Estimates from a network trained on simulations (not simulated directly):

Q: What does ML-r²SCAN give for Ca₂Ag₂Mn (C2/m)?
A: The cohesive energy is 2.8 eV/atom.

Q: What does ML-r2SCAN+rVV10 give for C₃₆H₄₂O₂ (P2₁)?
A: The cohesive energy is 4.9 eV/atom.

Q: What does ML-r²SCAN give for Nb₂Ir₄B (I4/mmm)?
A: The cohesive energy is 7.3 eV/atom.

Task: estimate the ML-r2SCAN+rVV10 result for GaSe₂ (P2₁/c).
Answer: cohesive energy 3.3 eV/atom